Estimated by a model fitted to DFT

When Fm-3m AcH2(110) on P213 RhSi(110) is calculated with ML-r2SCAN+rVV10, the W_sep is 1.76 J/m2. We ran ML-r2SCAN+rVV10 on Pd7Se4(100) on ScB2(11-20) and found that its W_sep is 3.74 J/m2. When Ca(111) on GeO2(110) (rutile structure) is calculated with ML-r2SCAN+rVV10 (remark: this method failed a lab check: a work of adhesion's change between two substrates), the W_sep is 2.68 J/m2. We ran ML-r2SCAN+rVV10 on Y2BiO2(001) on Rb2HgO2(101) (remark: this method failed a lab check: work of separation) and found that its W_sep is 1.26 J/m2. When Rb2HgO2(001) on ScF3(100) is calculated with ML-r2SCAN+rVV10, the W_sep is 0.27 J/m2. We ran ML-r2SCAN+rVV10 on Pnma Nb2C(100) on Fm-3m PbSe(100) (remark: this method failed a lab check: work of separation) and found that its W_sep is 2.17 J/m2. When Zr5Te6(11-20) on KDyS2(0001) is calculated with ML-r2SCAN+rVV10 (remark: this method failed a lab check: work of separation), the W_sep is 0.34 J/m2. We ran ML-r2SCAN+rVV10 on Nb(111) on CdSiAs2(110) (remark: this method failed a lab check: work of separation) and found that its W_sep is 3.15 J/m2. We ran ML-r2SCAN+rVV10 on ThTe(111) on Co2AlSi2(01-11) and found that its W_sep is 2.29 J/m2. We ran ML-r2SCAN+rVV10 on HfRu(110) on RbHoS2(11-20) (remark: this method failed a lab check: work of separation) and found that its W_sep is 1.48 J/m2. We ran ML-r2SCAN+rVV10 on NbAu2(10-10) on LaCuO3(11-20) and found that its W_sep is 4.82 J/m2. We ran ML-r2SCAN+rVV10 on CoAsS(010) on LaSF(001) and found that its W_sep is 1.4 J/m2. We ran ML-r2SCAN+rVV10 on P4/mbm V3B2(201) on R32 Ni3S2(10-11) and found that its W_sep is 3.18 J/m2. When Ir2P(110) on LiO(11-20) is calculated with ML-r2SCAN+rVV10 (remark: this method failed a lab check: work of separation), the W_sep is 2.62 J/m2. When Na(110) on C-ended Ti3AlC(001) (antiperovskite structure) is calculated with ML-r2SCAN+rVV10 (remark: this method has passed no lab check, and failed one on pairs that react), the W_sep is 0.94 J/m2. When Ce(001) on Sr-ended SrZrO3(010) (orthorhombic perovskite structure) is calculated with ML-r2SCAN+rVV10 (remark: this method failed a lab check: a work of adhesion's change between two substrates), the W_sep is 1.22 J/m2. When YGe(010) on Ni3Sn4(100) is calculated with ML-r2SCAN+rVV10, the W_sep is 2.57 J/m2. We ran ML-r2SCAN+rVV10 on FeNi3(110) on Sm2O2Te(103) (remark: this method failed a lab check: work of separation) and found that its W_sep is 1.95 J/m2. When Ir(111) on K2PdCl6(111) is calculated with ML-r2SCAN+rVV10 (remark: this method failed a lab check: work of separation), the W_sep is 1.15 J/m2. We ran ML-r2SCAN+rVV10 on Fm-3m LaH2(111) on Pnma SrZnO2(001) (remark: this method failed a lab check: work of separation) and found that its W_sep is 1.49 J/m2. When RbTmS2(0001) on Cs2S3(110) is calculated with ML-r2SCAN+rVV10, the W_sep is 0.5 J/m2. When Ba2SnO4(001) on As2S3(010) is calculated with ML-r2SCAN+rVV10, the W_sep is 0.34 J/m2. We ran ML-r2SCAN+rVV10 on Hf2Ge(112) on Pt2B(0001) and found that its W_sep is 4 J/m2. When ScAl3(100) on Zr5Ge3(10-10) is calculated with ML-r2SCAN+rVV10, the W_sep is 3.12 J/m2.